These calculated values have been blurred a little, so none is exact

## ferroelectric orthorhombic hafnia, Ta<sub>Hf</sub>-Si<sub>Hf</sub> associate
approximate DFT-HSE06 results
binding energy of the complex (> 0 is attractive) for neutral defects: -0.07 eV